- cubic In1 P1 (space group F-43m), O-on-P substitution, under the most favorable growth conditions for the defect: ML-r²SCAN+rVV10 with HSE06 band edges (remark: further charges may be stable) E_form (E_F at midgap) 1.56 eV
- BaSn(PO4)2 (space group C2/m), Si on P's site: an ML model of the study of a defect (r²SCAN, against HSE06's band edges) (remark: further charges may be stable) defect formation energy E_f (E_F at midgap, most favorable chemical potentials) 0.75 eV
- tetragonal O12 Pb4 Ti3 W1 (space group I4mm), Pb-site vacancy, under the most favorable growth conditions for the defect: ML-r²SCAN with HSE06 band edges (remark: further charges may be stable) E_form (E_F at midgap) 0.01 eV
- monoclinic Cd1 Cu2 Ge1 Se3 Te1 (space group Cm), Co-on-Cu substitution, under the most favorable growth conditions for the defect: ML-r²SCAN+rVV10 with HSE06 band edges (remark: further charges may be stable) E_form (E_F at midgap) 0.58 eV